non-crystalline Hf14.2Zr11.3Ta6.8O67.8
functional: ML-r2SCAN+rVV10
remark: a learned potential made the glass
E-modulus: 134 GPa

non-crystalline Hf18.1Ga13.2Ca6.4O62.3
functional: ML-r2SCAN+rVV10
remark: a learned potential made the glass
E-modulus: 118 GPa

amorphous Si70Y12Ca9P9 oxide
functional: ML-r2SCAN+rVV10
remark: a learned potential made the glass
E-modulus: 66 GPa

amorphous Ge30Sn7S45In18
functional: ML-r2SCAN+rVV10
remark: a learned potential made the glass
E-modulus: 40.1 GPa